Machine-learning estimates, not calculations

Calculations on interstitial arsenic diffusion in rutile GeO2 (3+ charge state) with estimated HSE06 hybrid DFT yield a migration barrier of 2.01 eV.

With ML-estimated r2SCAN meta-GGA, we obtain for migration of the Zn_N–v_N pair in rock-salt ZrN a migration barrier of 4.2 eV.

Calculations on interstitial germanium diffusion in hexagonal BN (1+ charge state) with ML-r2SCAN meta-GGA yield a migration barrier of 0.26 eV.

With estimated HSE06 hybrid DFT, we obtain for interstitial cobalt diffusion in garnet Y3Al5O12 (1+ charge state) a migration barrier of 0.69 eV.

With surrogate HSE06 hybrid DFT, we obtain for interstitial sulfur diffusion in 4H-SiC (2- charge state) a migration barrier of 1.65 eV.

With ML-r2SCAN meta-GGA, we obtain for Sb migration by the vacancy mechanism in Si (Fd-3m) (diamond-cubic, on Si's site, paired with a vacancy of Si, charge 0) a migration barrier of 1.28 eV.

Calculations on Zn migration by the interstitial mechanism in InGaAs2 (P-4m2) (ordered zinc-blende, charge 0) with ML-predicted HSE06 hybrid DFT yield a migration barrier of 0.63 eV.

Calculations on interstitial tellurium diffusion in zinc-blende AlAs (2+ charge state) with ML-r2SCAN meta-GGA yield a migration barrier of 1.52 eV.